Estimated by a model fitted to DFT

When the Co_i defect paired with the Ti-on-In substitution at nearest-neighbour distance in bixbyite In2O3 is calculated with estimated HSE06, the charge-conserving binding energy for Ti_In(+1) + Co_i(+1) → Ti_In–Co_i(+2) is -0.24 eV. We ran estimated HSE06 on a nearest-neighbor pair of antimony on the aluminum site and gallium substituting for aluminum in α-Al2O3 and found that its pair binding energy (Ga_Al(0) + Sb_Al(-2) → Ga_Al–Sb_Al(-2)) is 0.27 eV. When interstitial Cl next to interstitial Mn in Si-I is calculated with surrogate HSE06, the binding energy of the +1 complex is 0.99 eV. We ran ML-HSE06 on the Y_Hf-Cr_i pair in monoclinic HfO2 and found that its complex binding energy for total charge -1 is 0.2 eV. We ran ML-predicted HSE06 on substitutional Mn on the Ga site immediately neighbouring one O atom in an interstitial position in β-Ga2O3 and found that its binding energy (positive if they attract) (Mn_Ga(-1) + O_i(0) → Mn_Ga–O_i(-1)) is 0.45 eV. We ran ML-estimated HSE06 on interstitial F next to interstitial H in C [Fd-3m] and found that its binding energy (positive if they attract) (F_i(-1) + H_i(+1) → F_i–H_i(0)) is 2.63 eV. We ran estimated HSE06 on Cl on O's site next to interstitial vanadium (V, which isn't a vacancy) in monoclinic ZrO2 [P21/c] and found that its binding energy E_b (positive means attraction) for Cl_O••• + vanadium_i••• → (Cl_O-vanadium_i)•••••• is -1.17 eV. We ran surrogate HSE06 on Be on La's site next to F on O's site in hexagonal La2O3 and found that its pair binding energy for a Fermi level at mid-gap is 0.52 eV. We ran ML-estimated HSE06 on Ga at an interstitial site with Lu occupying one Ga site as its nearest neighbour in wurtzite GaN and found that its Fermi-level-dependent binding energy at the conduction band's bottom is 0.62 eV. We ran estimated HSE06 on S on Ge's site next to interstitial K in germanium and found that its Fermi-level-dependent binding energy at the conduction band's bottom is 0.7 eV. We ran estimated HSE06 on the Li_Be substitutional defect directly beside a vacancy on the Be sublattice in wurtzite BeO [P63mc] and found that its binding energy of the neutral pair is 1.51 eV. When a Mn atom occupying a Si site paired with a Be interstitial in β-Si3N4 is calculated with surrogate HSE06, the reaction energy gain for Mn_Si(-2) + Be_i(+2) → Mn_Si–Be_i(0) is 3.75 eV. When a Be atom occupying a Mo site paired with Se in place of one S atom in 2H-MoS2 is calculated with surrogate HSE06, the binding energy, neutral complex from neutral partners is 0.29 eV. We ran ML-predicted HSE06 on a complex of substitutional Ag on the Zn sublattice and F on the S site in zinc-blende ZnS and found that its binding energy when E_F lies at the conduction band's bottom is 0.29 eV. We ran ML-HSE06 on the In-on-Zn substitution in the first coordination shell of Li at an interstitial site in zincite (ZnO) and found that its neutral complex dissociation energy is -0.49 eV. When a single B atom replacing Si adjacent to substitutional Cd on the Si site in 4H-SiC is calculated with ML-predicted HSE06, the charge-conserving binding energy for B_Si(-1) + Cd_Si(0) → B_Si–Cd_Si(-1) is 0.55 eV. We ran ML-estimated HSE06 on a complex of P at a site normally held by W and the P_Se substitutional defect at nearest-neighbour separation in 2H-WSe2 and found that its binding energy of the 0 complex is 0.79 eV. When the nearest-neighbour configuration of interstitial Li and the I-on-O substitution in rock-salt MgO is calculated with estimated HSE06, the energy lowering upon pairing, I_O(-1) + Li_i(+1) → I_O–Li_i(0) is 0.9 eV. We ran surrogate HSE06 on the first-neighbour pair formed by As substituting for B and one Al atom in place of a host B atom in bulk hexagonal BN and found that its binding energy of the pair in charge state -1 is 0.73 eV. When Ag on Hf's site next to Fe on Si's site in zircon-type HfSiO4 is calculated with ML-predicted HSE06, the neutral binding energy is 1.47 eV. We ran estimated HSE06 on substitutional Ba on the Sn sublattice paired with a N_O substitution in rutile SnO2 and found that its binding energy (positive if they attract) (Ba_Sn(+1) + N_O(0) → Ba_Sn–N_O(+1)) is 2.81 eV. We ran ML-predicted HSE06 on C substituting for As paired with Mn at an interstitial site at nearest-neighbour distance in zinc-blende GaAs [F-43m] and found that its binding energy associated with C_As(-1) + Mn_i(+2) → C_As–Mn_i(+1) is 0.89 eV. We ran estimated HSE06 on a Hf atom occupying a Cd site next to La in place of one Cd atom in zinc-blende CdTe and found that its complex binding energy with E_F at mid-gap is -0.46 eV. When the Cu_i defect in the first coordination shell of Hf on the Ca sublattice in CaF2 [Fm-3m] is calculated with estimated HSE06, the binding energy (positive if they attract) (Hf_Ca(+1) + Cu_i(-1) → Hf_Ca–Cu_i(0)) is 1.49 eV. We ran surrogate HSE06 on one Ag atom in place of a host Hf atom next to the Al_Hf substitutional defect in Hf0.5Zr0.5O2 in hafnia's polar orthorhombic form, with Hf and Zr in alternate (001) planes and found that its Fermi-level-dependent binding energy at the conduction band's bottom is -0.01 eV. When a complex of sodium at an indium site and a Zr_In substitution in zinc-blende InP is calculated with ML-predicted HSE06, the fixed-charge binding energy (q = -1) is 0.64 eV. When the Be-on-Al substitution adjacent to Co at an interstitial site in wurtzite AlN [P63mc] is calculated with ML-HSE06, the neutral-state association energy is 4.84 eV. When Si at a site normally held by Ga immediately neighbouring Ti on the Ga sublattice in zinc-blende GaSb [F-43m] is calculated with ML-estimated HSE06, the pair binding energy (Si_Ga(+1) + Ti_Ga(+1) + 2 e⁻ → Si_Ga–Ti_Ga(0)) is -0.18 eV. When the Sr_Si-Cr_i pair in α-quartz SiO2 [P3221] is calculated with surrogate HSE06, the binding energy (attraction positive) for Sr_Si(0) + Cr_i(+2) → Sr_Si–Cr_i(+2) is 2.35 eV. We ran ML-predicted HSE06 on As on O's site next to Mg on Sc's site in bixbyite Sc2O3 and found that its binding energy (positive if they attract) (between neutral defects) is 2.73 eV.